Within ML-DFT (r2SCAN), tetragonal Al2NP (space group I-42d, tetragonal) is found to have a vibrational Helmholtz free energy at 100 K of 74 meV per atom. tetragonal In2SbP (space group P-4m2, tetragonal) was studied in ML-r²SCAN+rVV10, where its vibrational Helmholtz free energy at 100 K equals 22 meV per atom. Within ML-DFT (r2SCAN), monoclinic SrLaMgAl2Si3O12(OH) (space group P21/m, monoclinic) is found to have a vibrational Helmholtz free energy at 100 K of 96 meV per atom. Within ML-r²SCAN+rVV10, hexagonal Cs6Na3AlSb4 (space group P63/mmc, hexagonal) is found to have a vibrational Helmholtz free energy at 100 K of 5 meV per atom.